* ordered PtSe$_{0.25}$S$_{0.75}$ (P$\bar{4}$m2, tetragonal), temp. 300 K: ML-r2SCAN four phonon percent of heat carrying phonons scattering 8
* gadolinium copper oxide GdCuO$_2$ (R$\bar{3}$m, rhombohedral), temp. 300 K: ML-r2SCAN four phonon percent of heat carrying phonons scattering 18
* cadmium iodide CdI$_2$ (P6$_3$mc, hexagonal), temp. 300 K: ML-r²SCAN+rVV10 four phonon percent of heat carrying phonons scattering 12
* MgIn2I8 (C2/m), at 300 K: ML-r²SCAN+rVV10 four phonon percent of heat carrying phonons scattering 17